{"formula": "Fe8Co5Si4Rh5", "sg": "C2/m, No. 12", "xc": "ML-r²SCAN", "bulk modulus [GPa]": 211}
{"formula": "P solute in Al at 600 K", "xc": "ML-r²SCAN", "free energy of segregation to grain boundaries [eV]": -0.58}
{"formula": "fcc Cu (111) on a fcc Cu (110) substrate, fit 4", "xc": "ML-r²SCAN+rVV10", "remark": "this method failed a lab check", "work of separation [J/m²]": 3.34}
{"formula": "PrCo2In", "sg": "Pmma, No. 51", "xc": "ML-r²SCAN", "shear modulus [GPa]": 38.1}
{"formula": "InxGa1−xAs (x = 0.9375)/In0.375Ga0.625As0.0625Sb0.9375 heterojunction, coherently strained to (001)-oriented InAs", "xc": "ML-HSE06 with spin–orbit coupling", "remark": "this method failed a lab check", "electron barrier from the first layer into the second [eV]": 0.73}
{"formula": "amorphous zirconium-strontium-gold-copper (43 at.% Zr, 36 at.% Sr, 16 at.% Au and 5 at.% Cu)", "xc": "ML-r²SCAN", "remark": "a learned potential made the glass; the modulus is about 15% above a fully relaxed glass's", "Young's modulus [GPa]": 31.6}
{"formula": "MnFe8Si4Bi5Mo3W2", "sg": "Pm, No. 6", "xc": "ML-r²SCAN", "bulk modulus [GPa]": 94}
{"formula": "CsCl-type ThTe (111) on a cubic CdSe (110) substrate, fit 2", "xc": "ML-r²SCAN+rVV10", "remark": "this method failed a lab check", "work of separation [J/m²]": 1.69}
{"formula": "double-layer GeTe2", "xc": "ML-r²SCAN+rVV10", "remark": "this method failed a lab check", "work of separation [J/m²]": 0.334}
{"formula": "amorphous Hf43Al37Y20 oxide", "xc": "ML-r²SCAN with HSE06's shift", "remark": "a learned potential made the glass; this method failed a lab check", "estimated Tauc gap [eV]": 5.71}
{"formula": "amorphous SiO2–HfO2 dielectric stack incorporating a layer of B–Th–O with cation fractions of 75% B and 25% Th", "xc": "ML-r²SCAN", "remark": "a learned potential made the glass; this method failed a lab check; the HfO2 is largely crystalline", "threshold shift [V]": -0.261}
{"formula": "crystalline IrNb on amorphous HfSiO4", "xc": "ML-r²SCAN", "remark": "a learned potential made the glass", "unrelaxed work of separation [J/m²]": 2.59}